Crystal; Symmetry; System; Theory; Remark; Result
CaHfO3/LaSc0.75Al0.25O3 on PbSnO3(001); -; -; an ML model of a dielectric-dependent hybrid+SOC; this method failed a lab check; hole barrier from the first layer into the second -0.48 eV
Hf1 Sc1 Zn2; Fm-3m; (310) face; ML-r2SCAN; -; work function 3.71 eV